Estimates for ideal, clean interfaces

Crystal; Functional; Interface separation energy [J m-2]
ZrGe₂ (010) (Cmcm)/Al (100) (Fm-3m); ML-predicted r2SCAN+rVV10; 2.49